Machine-learning estimates, not calculations

ZB InP, complex of Li on the In site and a Mg atom occupying an In site
functional: ML-HSE06
remark: shallow levels aren't counted
0/-1 level, VBM-referenced: 0.16 eV

baddeleyite-type HfO2, zirconium replacing a hafnium atom next to interstitial nickel
functional: surrogate HSE06
remark: shallow levels aren't counted
ε(-1/-2) above the valence band maximum: 5.43 eV

zinc-blende AlAs, nearest-neighbor pair of a cobalt atom at an interstitial site and tellurium in place of one arsenic atom
functional: estimated HSE06
defect-pair binding energy for Te_As(+1) + Co_i(+1) → Te_As–Co_i(+2): -0.41 eV

zinc-blende ZnSe, substitutional Ag on the Zn sublattice paired with substitutional W on the Zn sublattice
functional: ML-predicted HSE06
binding energy (positive if they attract) (Ag_Zn(-1) + W_Zn(0) → Ag_Zn–W_Zn(-1)): 0.13 eV

4H-SiC in P63mc, single N atom replacing C next to Na at an interstitial site
functional: surrogate HSE06
pair binding energy (N_C(+1) + Na_i(+1) → N_C–Na_i(+2)): -0.52 eV

wurtzite GaN in P63mc, Zr_Ga-C_i pair
functional: ML-predicted HSE06
remark: shallow levels aren't counted
E_C − ε(+2/+1): 2 eV

cubic BN, O on the N site beside a Ba atom occupying a B site
functional: ML-HSE06
binding energy (positive if they attract) (Ba_B(+1) + O_N(+1) → Ba_B–O_N(+2)): 1.01 eV

Hf0.5Zr0.5O2 in hafnia's polar orthorhombic form, with Hf and Zr in alternate (001) planes, nearest-neighbor pair of a Ta_Hf substitution and a B atom occupying a Hf site
functional: estimated HSE06
energy gain upon B_Hf(-1) + Ta_Hf(0) → B_Hf–Ta_Hf(-1): 0.26 eV